These calculated values have been blurred a little, so none is exact.

System: the $\mathrm{V_{S}}$–$\mathrm{Re_{W}}$ complex in 2H-WS$_2$ (remark: the donor level of Re_W is probably too deep); functional: approximate HSE06; binding energy (positive if they attract) (Fermi level at mid-gap): about 0.60 eV.
At the approximate r2SCAN level, the free energy of segregation to grain boundaries for Co-doped Cu at 550 K is -0.10 eV.
The table lists the approximate HSE06 binding energy (positive if they attract) (between neutral defects) for the $\mathrm{Ti_{Mg}}$–$\mathrm{Li_{Mg}}$ complex in rock-salt MgO as about 5.0 eV.
Using approximate HSE06, we find that the migration barrier (along [0 0 1]) for interstitial carbon diffusion in polar orthorhombic HfO$_2$ (q = -2) is about 1.58 eV.
The approximate HSE06+SOC prediction for the electron barrier from the first layer into the second of Al0.6875Ga0.3125P/GaP on Al0.6875Ga0.3125P(001) is 0.37 eV.
The approximate HSE06 binding energy (positive if they attract) (Zr_Hf(0) + Li_i(0) → Zr_Hf–Li_i(0)) for the $\mathrm{Li_{i}}$–$\mathrm{Zr_{Hf}}$ complex in monoclinic HfO$_2$ (remark: some electrons of Zr_Hf–Li_i(0) may be the host's own) is about 0.5 eV.
